Estimates for ideal, clean interfaces

Formula, Method, Remark, Result
tetragonal HfSiS(001) deposited on cubic BaZrO3(110), ML-r2SCAN+rVV10, this method failed a lab check: work of separation, interface separation energy 0.92 J m-2
α-V3S(110) deposited on cubic RhSi(100), ML-r2SCAN+rVV10, -, interface separation energy 2.91 J m-2
cubic ZrO2(110) deposited on M-LiTa3O8(110), ML-r2SCAN+rVV10, -, interface separation energy 2.03 J m-2
tetragonal SnO(001) deposited on cubic MnS(100), ML-r2SCAN+rVV10, -, interface separation energy 0.59 J m-2
Im-3m Ta(110) on R32 Ni3S2(01-12), ML-r2SCAN+rVV10, -, interface separation energy 3.82 J m-2
Cu(111)/MnP-type PtSi(210), ML-r2SCAN+rVV10, "this method has passed no lab check, and failed one on pairs that react", work of interfacial separation per unit area 2.7 J m-2
tetragonal TaAs(101) deposited on tetragonal Zr2Ni(101), ML-r2SCAN+rVV10, -, interface separation energy 3.31 J m-2
Ca(001)/rhombohedral trifluoride-type AlF3(01−12), ML-r2SCAN+rVV10, this method failed a lab check: a work of adhesion's change between two substrates, work of interfacial separation per unit area 1.09 J m-2
cubic CoSi(110) deposited on CrB-type TaB(010), ML-r2SCAN+rVV10, -, interface separation energy 4.65 J m-2
Be(0001)/C(001) (diamond type), ML-r2SCAN+rVV10, this method failed its lab check, work of interfacial separation per unit area 2.96 J m-2
rhombohedral CaCO3(10-11) deposited on rhombohedral CaSnF6(01-12), ML-r2SCAN+rVV10, -, interface separation energy 0.75 J m-2
R-3 BaSnF6(11-20) on Pnma Sr3SiO(100), ML-r2SCAN+rVV10, -, interface separation energy 0.88 J m-2
Pbcn V2C(111) on P4/mmm PdHg(110), ML-r2SCAN+rVV10, -, interface separation energy 2.92 J m-2
orthorhombic Ir2Si(010) deposited on 413 MAX phase AlTi4N3(0001), ML-r2SCAN+rVV10, -, interface separation energy 5.96 J m-2
tetragonal TiH2(101) deposited on orthorhombic WTe2(001), ML-r2SCAN+rVV10, -, interface separation energy 0.53 J m-2
cubic InP(100) deposited on chalcopyrite MgGeAs2(001), ML-r2SCAN+rVV10, -, interface separation energy 2.06 J m-2